Surrogate-model predictions

BAs (space group F-43m, no. 216), vacancy-mediated Y diffusion on the B sublattice, zinc-blende, singly negative; ML-estimated r2SCAN meta-GGA; migration barrier: 3.88 eV